formula & symmetry & system & method & remark & result \\
\hline
ThAg2As2 & P-3m1 & - & ML-DFT (r2SCAN) & - & hole eff. mass 0.4 m_0 \\
Pt3Sn (111) contact to 1L α-In2Se3 (octahedral In down) & - & - & ML-r2SCAN+rVV10 with HSE06 band edges & this method failed a lab check & electron injection barrier -0.3 eV \\
CuMoF5 & C2/c & (11-1)-oriented surface & ML-r2SCAN+U & - & surface energy σ 0.5 J m⁻² \\
NbB (010)/In6WO12 (0001) contact & - & - & ML-r2SCAN+rVV10 with HSE06 band edges & this method failed a lab check & electron injection barrier 0.0 eV \\
a-Zr26.7Sr9.9O63.4 & - & - & ML-r2SCAN+rVV10 & a learned potential made the glass & elastic modulus 106 GPa \\
MgAlF5 & C2/c & - & ML-DFT (r2SCAN) & - & r2SCAN electronic dielectric constant 1.9 \\
Ag4Pt4Ca & I4/mmm & (411)-oriented surface & ML-DFT (r2SCAN) & - & work function φ 4.3 eV \\
ordered RhGe0.25Si0.75 & Pm & - & ML-DFT (r2SCAN) & - & formation energy -0.8 eV per atom \\